Estimates, from a fitted model

# ML-estimated E_g [electronvolts]; ML-estimated Debye temperature [K]; ML-estimated bulk modulus [GPa]; ML-estimated melting point [K]; ML-estimated shear modulus μ [GPa]
indium gallium nitride In0.02Ga0.98N 3.18 620 197 2200 114
C2/m Tb4S4TeO4 2.04 290 86 1700 40.2
lanthanum cadmium telluride La2CdTe4 1.23 170 42.4 1500 17.7
Aea2 Rb2Zn3(GeSe4)2 2.29 190 22.8 1000 13.2
BaCuAsS3 2.09 240 37.0 1000 19.8
Ge4Bi1.8Sb0.2Te7 0.30 170 36.5 770 19.4
RbGe(FeF2)2 2.49 280 48.7 1000 22.0
Cmcm Pr3SeO7 3.73 380 112 1800 52
molybdenum osmium oxide Mo0.92Os0.08O2 0.87 540 243 1700 95
VCu7S5F 1.22 260 74 1200 24.3
Fm-3m BaCaZnWO6 3.58 380 137 1900 65
AlH3NF3 9.51 590 40.0 720 37.1
PrTe0.95As0.5Sb0.5 0.46 230 65 1700 34.0
Ba0.97Cd0.03Ga2SiSe6 2.80 220 39.8 1200 20.0
PdSeO 1.08 230 56 1000 23.0
Ga8BC3N5 2.66 550 160 1600 94
CdB0.04H3C1.96SN3Cl2 4.09 210 14.2 520 7.2
Rb2Sn(HO)6 4.91 320 34.7 810 18.4
F-43m InP0.8Sb0.2 0.91 270 64 1100 30.5
gadolinium erbium sulfide Gd1.64Er0.36S3 2.10 280 82 1900 37.0
LaIn3Se0.75S5.25 1.47 250 58 1300 25.7
AlP0.5Sb0.5 1.84 370 73 1600 38.7
Ag2GeSe1.9S1.1 1.44 180 47.0 890 13.4
Er1.88Ce0.12Te4SO14 4.07 280 48.6 1200 27.2